- Al5Cu3Ba [Cmcm]: ML-r²SCAN ρ(300 K) 20.9 μΩ-cm
- Ta3Be12Al2Ir3Pt3 [R3m]: ML-r²SCAN ρ(300 K) 35.8 μΩ-cm
- TlZn5SnAu7O [P4/n]: ML-r²SCAN ρ(300 K) 25.5 μΩ-cm
- AuZr2ScN [P4/mmm]: ML-GGA-PBEsol ρ(300 K) 26.9 μΩ-cm
- Sn2CoInAl3La7 [P4/nmm]: ML-r²SCAN ρ(300 K) 96 μΩ-cm
- ZrU3C5 [P6_3/mcm]: ML-GGA-PBEsol ρ(300 K) 110 μΩ-cm
- shandite-type Tl2Pd3S2: ML-r²SCAN ρ(300 K) 67 μΩ-cm
- CuY6La2Ba3Ge8 [P4/mmm]: ML-r²SCAN ρ(300 K) 125 μΩ-cm
- Sn2Hf3 [P4/mbm]: ML-PBEsol + spin-orbit coupling ρ(300 K) 58 μΩ-cm
- Cu2IrNi6 [C2/m]: ML-r²SCAN ρ(300 K) 10.8 μΩ-cm
- Ni24Ti4Pr3As8 [P4/nmm]: ML-GGA-PBEsol ρ(300 K) 84 μΩ-cm
- Ca7NbIr4 [Fm-3m]: ML-GGA-PBEsol ρ(300 K) 71 μΩ-cm
- Nb2Sc4C5 [C2/m]: ML-r²SCAN ρ(300 K) 49 μΩ-cm
- Y8RhLa2 [Cm]: ML-r²SCAN ρ(300 K) 194 μΩ-cm
- Hf2Co3NiGe4 [I4/mcm]: ML-PBEsol + spin-orbit coupling ρ(300 K) 51 μΩ-cm
- Nb3S2 [I4/mmm]: ML-GGA-PBEsol ρ(300 K) 25.0 μΩ-cm